Estimated by a model fitted to DFT

Task: estimate the ML-predicted r2SCAN+rVV10 result for Pm-3m ZrRh3(110) on Pna21 CdP2(100) (remark: this method failed a lab check: work of separation).
Answer: work of separation W_sep 2.9 J m-2

Task: estimate the ML-predicted r2SCAN+rVV10 result for a TiTc(100)/cubic GeTe(111) junction (remark: this method failed a lab check: work of separation).
Answer: work of separation W_sep 3.05 J m-2

Q: What does ML-predicted r2SCAN+rVV10 give for Fm-3m Rh(110) on Im-3m K(100)?
A: The work of separation W_sep is 1.56 J m-2.

Q: What does ML-predicted r2SCAN+rVV10 give for a TiSb2(112)/TiSe2(0001) junction?
A: The work of separation W_sep is 0.56 J m-2.